Properties predicted by machine learning for possibly hypothetical materials

- hexagonal In3CoCe2 (P6/mmm, No. 191): ML-DFT-r2SCAN reflectance (633 nm) 53.5 %